According to ML-r2SCAN+rVV10, FeZr metallic glass (atomic ratio Fe:Zr = 58:42, ρ = 3.013 g/cm³) (remark: a learned potential made the glass) has an elastic modulus of 151 GPa. At the ML-HSE06 level, an Al interstitial in calcium aluminum antimonide Ca3AlSb3 (Cmce, no. 64) (remark: further charges may be stable) shows a (1+/0) charge transition level above the VBM of 0.9 eV. According to ML-r²SCAN, CaCuTa2O7 (Pnma) has a mh* of 8 m0. At the ML-r2SCAN+D3 level, a-SiAsSe (atomic ratio Si:As:Se = 46:40:14) (remark: a learned potential made the glass) shows a formation energy of -0.2 eV atom⁻¹. According to ML-r²SCAN, the 3C-SiC(100)/TiSb2 interface has an interfacial energy γ of 2.0 J/m2. According to ML-DD-RSH-CAM, an O vacancy defect in strontium calcium oxide Sr2CaO3 (Pnma, no. 62) (remark: further charges may be stable) has a (1+/0) charge transition level above the VBM of 4.9 eV. At the ML-r²SCAN level, CdIn2Te4 (Fd-3m) shows a Tr(κL)/3 of the isotopically pure material at 300 K (BTE, r2SCAN functional) of 1.8 W/mK. At the ML-HSE06 level, H at an interstitial site in BaTi2O5 (BT2) (Pnma, no. 62) (remark: further charges may be stable) shows a (1+/0) charge transition level above the VBM of 3.8 eV. At the ML-r²SCAN level, intermetallic Sc2Pd3Y (I-4, no. 82) shows a predicted energy band gap of 0.0 eV. According to ML-r²SCAN, NaScGa6Ni8Pt2 (P-1) has a free-carrier plasma frequency of 3.4 eV. According to ML-r2SCAN+rVV10, a-AlGaSe (atomic ratio Al:Ga:Se = 36:24:40) (remark: a learned potential made the glass) has a density of 4.1 g/cm³. According to ML-r²SCAN, the a-ZrO2–Os3Ta interface (remark: a learned potential made the glass) has an ideal work of separation with unrelaxed surfaces of 3.0 J/m2. According to ML-r²SCAN, FeHfP metallic glass (atomic ratio Fe:Hf:P = 69:25:6) (remark: a learned potential made the glass; the modulus is about 15% above a fully relaxed glass's) has an elastic modulus of 129 GPa. At the ML-r²SCAN level, Ca10(O2)(PO4)6 (P-3, no. 147) shows an ε∞ of 2.8. At the ML-r²SCAN level, the a-SiO2–CaCd interface (remark: a learned potential made the glass) shows an ideal work of separation with unrelaxed surfaces of 2.2 J/m2. At the ML-r²SCAN level, amorphous Ta84Pb16 oxide (remark: a learned potential made the glass) shows a static relative permittivity of 20. According to ML-r²SCAN, intermetallic Th4Os3 (I-43d, no. 220) has a free-carrier plasma frequency of 2.4 eV. According to ML-r²SCAN, amorphous Al38Ta33Mg29 oxide (remark: a learned potential made the glass) has a formation energy of -3.0 eV atom⁻¹. At the ML model of a dielectric-dependent hybrid + spin-orbit coupling level, PbHfxTi1−xO3 (x = 0.75)/NaTaxNb1−xO3 (x = 0.75) on a (001) SrTiO3 substrate (remark: this method failed a lab check) shows a valence band offset (PbHf0.75Ti0.25O3 relative to NaTa0.75Nb0.25O3) of 1.2 eV. At the ML-r²SCAN level, intermetallic WZn4 (R-3m, no. 166) shows a free-carrier plasma frequency of 5.5 eV. According to ML-r²SCAN, Ca6P2NBr3 (P-1) (at 300 K) has a phonon thermal conductivity of the isotopically pure crystal of 1.6 W/mK. At the ML-r²SCAN level, a-Si16.8Mg11.7La10.5O61 (remark: a learned potential made the glass) shows a predicted electronic band gap taking tail states into account of 4.4 eV. According to ML-r²SCAN, FeP metallic glass (atomic ratio Fe:P = 89:11) (remark: a learned potential made the glass; the modulus is about 15% above a fully relaxed glass's) has an elastic modulus of 145 GPa. At the ML-HSE06 + spin-orbit coupling level, Zn0.3125Cd0.125Mg0.5625S0.4375Se0.5625/GaAs1−xSbx (x = 0.75) on a (110) InAs0.0625P0.9375 substrate (remark: this method failed a lab check) shows a valence band offset (Zn0.3125Cd0.125Mg0.5625S0.4375Se0.5625 relative to GaAs0.25Sb0.75) of -2.2 eV.